Approximate values from a learned model for materials that may not exist (not first-principles results):

[ML-r2SCAN] Ni6SnAs (P4/mmm): avg. Im ε_inter for λ from 800 to 2500 nm = 50.5
[ML-r2SCAN] Y3Pd2Al9 (Immm): avg. Im ε_inter for λ from 800 to 2500 nm = 35.3
[ML-r2SCAN] CaRh4Sn (F-43m): avg. Im ε_inter for λ from 800 to 2500 nm = 59.5
[ML-r2SCAN] Pt12GaBi3 (P4/mmm): avg. Im ε_inter for λ from 800 to 2500 nm = 25.2
[ML-r2SCAN] Hf2O3 (hafnium sesquioxide) (Fdd2): avg. Im ε_inter for λ from 800 to 2500 nm = 9.8
[ML-r2SCAN] Sc4In10Ru3Pt2Au4 (P-1): avg. Im ε_inter for λ from 800 to 2500 nm = 35.4
[ML-r2SCAN] Zr3Au4Bi2 (P-62m): avg. Im ε_inter for λ from 800 to 2500 nm = 30.7
[ML-r2SCAN] Zr3Cu2Ga4 (C2/m): avg. Im ε_inter for λ from 800 to 2500 nm = 25.4